Estimates, from a fitted model

# ML-estimated Young's modulus [gigapascals]; ML-estimated average volume per atom [Å³]
TaLuSr$_2$O$_6$ | 206, 13.79
InO$_3$ | 120, 12.20
Ti$_{0.01}$Zr$_{0.99}$B$_2$ | 520, 10.17
Ru$_{0.19}$Cu$_{0.81}$ | 159, 12.15
Ti$_{0.23}$Ta$_{0.77}$C | 520, 10.81
Mo$_3$C$_2$ | 412, 11.47
C$_5$CoLi$_4$O$_{10}$ | 59, 11.01
Ti$_{0.28}$Ta$_{0.69}$V$_{0.009}$Cr$_{0.021}$C | 507, 10.79